Surrogate-model predictions

Task: estimate the surrogate r2SCAN+rVV10 result for BaNb₇O₉ (001) deposited on SrHfO₃ (010) (remark: this method failed a lab check: work of separation).
Answer: work of separation per unit area 2.65 J/m^2

Task: estimate the surrogate r2SCAN+rVV10 result for NiSb (101̄1) deposited on Fe₃Al (100).
Answer: work of separation per unit area 3.51 J/m^2

Q: What does surrogate r2SCAN+rVV10 give for Rh (111) deposited on ZrTe (101̄0)?
A: The work of separation per unit area is 1.92 J/m^2.

Q: What does surrogate r2SCAN+rVV10 give for Rh (111) deposited on Mn₂Au (001)?
A: The work of separation per unit area is 4.36 J/m^2.

Q: What does surrogate r2SCAN+rVV10 give for BaSiN₂ (010) deposited on SrTiO₃ (110)?
A: The work of separation per unit area is 0.6 J/m^2.

Task: estimate the surrogate r2SCAN+rVV10 result for Nb (110) deposited on RbCl (110) (remark: this method failed a lab check: work of separation).
Answer: work of separation per unit area 0.46 J/m^2

Task: estimate the surrogate r2SCAN+rVV10 result for Cmce Ga(100) on Fm-3m Rh(110).
Answer: work of separation per unit area 4.43 J/m^2

Q: What does surrogate r2SCAN+rVV10 give for Nb₂GaC (0001) deposited on 4H SiC (0001)B (remark: this method failed a lab check: work of separation)?
A: The work of separation per unit area is 5.78 J/m^2.

Task: estimate the surrogate r2SCAN+rVV10 result for Pnma Ru2Si(010) on Fm-3m Na2Te(110) (remark: this method failed a lab check: work of separation).
Answer: work of separation per unit area 1.23 J/m^2

Task: estimate the surrogate r2SCAN+rVV10 result for a Pt (111)/B-terminated rhombohedral MoB2-structured MoB₂ (0001) stack (remark: this method has passed no lab check, and failed one on pairs that react).
Answer: interface separation energy 3.52 J/m^2

Task: estimate the surrogate r2SCAN+rVV10 result for Fm-3m NbN(100) on Immm V3B4(001).
Answer: work of separation per unit area 5.93 J/m^2

Task: estimate the surrogate r2SCAN+rVV10 result for Pmmn RuB2(001) on P63/mmc Co(0001).
Answer: work of separation per unit area 3.05 J/m^2

Task: estimate the surrogate r2SCAN+rVV10 result for CrB₄ (101) deposited on ZrTe (101̄0).
Answer: work of separation per unit area 1.29 J/m^2

Task: estimate the surrogate r2SCAN+rVV10 result for SrZnF₄ (101) deposited on LaNbO₄ (110).
Answer: work of separation per unit area 1.6 J/m^2

Task: estimate the surrogate r2SCAN+rVV10 result for Si₂N₂O (110) deposited on Na₂PtO₂ (011).
Answer: work of separation per unit area 1.71 J/m^2

Task: estimate the surrogate r2SCAN+rVV10 result for P4/nmm LaCuOSe(102) on Cmcm Sr3Sn2O7(100).
Answer: work of separation per unit area 1.07 J/m^2

Task: estimate the surrogate r2SCAN+rVV10 result for Ru(0001) on IrO2(100) (rutile structure) (remark: this method has passed no lab check, and failed one on pairs that react).
Answer: interface separation energy 3.38 J/m^2

Task: estimate the surrogate r2SCAN+rVV10 result for Ta(110) on CaWO4(001) (scheelite structure) (remark: this method failed a lab check: a work of adhesion's change between two substrates).
Answer: interface separation energy 1.68 J/m^2

Q: What does surrogate r2SCAN+rVV10 give for Mg (101̄0) deposited on Mo (100)?
A: The work of separation per unit area is 2.83 J/m^2.

Task: estimate the surrogate r2SCAN+rVV10 result for Na₂PtO₂ (011) deposited on Sc₂S₃ (001).
Answer: work of separation per unit area 0.98 J/m^2

Task: estimate the surrogate r2SCAN+rVV10 result for HfSe₃ (001) deposited on KAuO₂ (011).
Answer: work of separation per unit area 0.34 J/m^2

Task: estimate the surrogate r2SCAN+rVV10 result for an Au (001)/rock salt-structured LiF (110) stack (remark: this method failed a lab check: a work of adhesion's change between two substrates).
Answer: interface separation energy 0.5 J/m^2

Q: What does surrogate r2SCAN+rVV10 give for SrTl (100) deposited on BeO (112̄0) (remark: this method failed a lab check: work of separation)?
A: The work of separation per unit area is 0.7 J/m^2.

Q: What does surrogate r2SCAN+rVV10 give for a RuAl (110)/sinoite-structured Si₂N₂O (110) stack (remark: this method failed its lab check)?
A: The interface separation energy is 2.1 J/m^2.

Task: estimate the surrogate r2SCAN+rVV10 result for ZrB₂ (101̄1) deposited on BaAu₂P₄ (001) (remark: this method failed a lab check: work of separation).
Answer: work of separation per unit area 2.26 J/m^2

Task: estimate the surrogate r2SCAN+rVV10 result for hexagonal Si₃N₄ (112̄0) deposited on LiAlGe (110).
Answer: work of separation per unit area 1.98 J/m^2

Task: estimate the surrogate r2SCAN+rVV10 result for CaPtF₆ (011̄2) deposited on MgCN₂ (011̄2).
Answer: work of separation per unit area 0.57 J/m^2

Task: estimate the surrogate r2SCAN+rVV10 result for a Be (0001)/anti-CdI2-structured Ta₂C (011̄2) stack (remark: this method has passed no lab check, and failed one on pairs that react).
Answer: interface separation energy 3.46 J/m^2

Q: What does surrogate r2SCAN+rVV10 give for Hf₃Al₃C₅ (0001) deposited on Ti₂AlN (101̄0)?
A: The work of separation per unit area is 1.65 J/m^2.

Task: estimate the surrogate r2SCAN+rVV10 result for PtSe₂ (0001) deposited on LiO (101̄0) (remark: this method failed a lab check: work of separation).
Answer: work of separation per unit area 0.29 J/m^2

Task: estimate the surrogate r2SCAN+rVV10 result for R-3m BaNiF6(10-10) on F-43m BN(100).
Answer: work of separation per unit area 2.56 J/m^2

Task: estimate the surrogate r2SCAN+rVV10 result for t-ZrO₂ (101) deposited on InGaSb₂ (112) [zincblende (110)].
Answer: work of separation per unit area 0.55 J/m^2